Estimated by a model fitted to DFT

With ML-estimated HSE06, we obtain for Y on the Hf sublattice immediately neighbouring the Te_O substitutional defect in monoclinic HfO2 a binding energy (Fermi level at the conduction band's bottom) of 0.16 eV.
With ML-HSE06, we obtain for interstitial Cr as a nearest neighbour of the Cr interstitial in wurtzite AlN (remark: shallow levels aren't counted) a transition level above valence band (+4/+3) of 1.09 eV.
With surrogate HSE06, we obtain for the V_Zr-F_i pair in monoclinic ZrO2 in P21/c a binding energy (positive if they attract) (v_Zr(-4) + F_i(-1) → v_Zr–F_i(-5)) of 0.09 eV.
Calculations on the 0 state of interstitial Nb in SiC in P63mc (4H) with ML-predicted HSE06 yield an activation energy for migration of 2.47 eV.
Calculations on Te substituting for N next to a missing N atom in wurtzite GaN in P63mc with ML-HSE06 yield a binding energy (positive if they attract) (Te_N(+1) + v_N(+1) → Te_N–v_N(+2)) of 0.29 eV.
Calculations on substitutional Ta on the Al site and one Cu atom in place of a host Al atom on neighbouring sites in theta-Al2O3 with ML-HSE06 yield a binding energy (positive if they attract) (between neutral defects) of 6.24 eV.